Estimated by a model fitted to DFT

According to ML-predicted DFT-HSE06, the Te_O-Sr_Hf associate in m-HfO2 has a binding energy of the complex for neutral pair from neutral constituents (> 0 is attractive) of 3.52 eV.

At the ML-DFT-HSE06 level, the Sr_C-Ga_Si associate in 4H-CSi shows a binding energy of the complex for (Ga_Si–Sr_C)⁻ from Ga_Si⁻ + Sr_C⁰ (> 0 is attractive) of 0.7 eV.

According to ML-estimated DFT-HSE06, F on O's site next to interstitial Li in α-quartz SiO2 in P3221 has a binding energy of the complex for neutral pair from neutral constituents (> 0 is attractive) of 4.28 eV.

At the ML-DFT-HSE06 level, the Co_i-Be_In associate in c-In2O3 shows a binding energy of the complex for EF at midgap (> 0 is attractive) of 1.83 eV.

According to ML-DFT-HSE06, the Te_O-Ge_Zr associate in monoclinic O2Zr has a binding energy of the complex for EF at the CBM (> 0 is attractive) of 0.86 eV.